Estimated by a model fitted to DFT

Task: estimate the surrogate HSE06 hybrid DFT result for an interstitial vanadium atom next to an Ag substitutional on Hf in baddeleyite-type hafnium oxide.
Answer: binding energy (positive if they attract) (Fermi level at the host's own trapped hole's level) 0.45 eV